The ML-estimated C44 of ScSi2Ir2 is roughly 96 GPa.
Summary
TaC0.846Al0.094
ML-estimated elastic constant c44: 147 GPa
Specification: ML-estimated elastic stiffness constant C44 of SnNbFe, 57 GPa
Among its properties, TiN0.97S0.046O0.184 has an ML-estimated C44 of 123 GPa.